ML-r²SCAN predicts that BaHg3Ti4O12 [F222] has a static k value of 101.
ML-r²SCAN gives rhombohedral ordered Mg0.5Hg0.5O [R-3m] a static k value of 8.0.
ML-r²SCAN predicts that rhombohedral ordered Sr0.5Ca0.5HgO2 [R-3m] has a static k value of 7.8.
ML-r2SCAN+U and HSE06 predicts that TmScNi2O6 [Pnnm] has a static k value of 17.3.
ML-r2SCAN+U and HSE06 predicts that Nb2CoCuO6 [P21/c] has a static k value of 24.5.
ML-r2SCAN and HSE06 gives NaLuPbS3 [P2/c] a static k value of 27.7.
ML-r²SCAN gives orthorhombic Ca4Bi6O13 [Amm2] a static k value of 27.8.
ML-r²SCAN predicts that Y2Be2O5 [P42/m] has a static k value of 14.1.